Estimates, from a fitted model

For each compound: ML-estimated Poisson coefficient; ML-estimated enthalpy of formation from the elements [eV per atom]
Ir$_{0.8}$W$_{0.2}$O$_{0.86}$ 0.35 -0.72
C14H16N14Ca 0.30 0.06
Sr$_3$Dy$_4$V$_2$Ga$_4$O$_{20}$ 0.31 -3.0
PH$_9$GaO$_3$ 0.29 -0.76
CaPr$_3$ 0.26 -0.05
PrBiN 0.33 -1.0
BeSnAs$_2$ 0.24 -0.19
MgP$_2$ (P6$_3$/mmc) 0.29 -0.53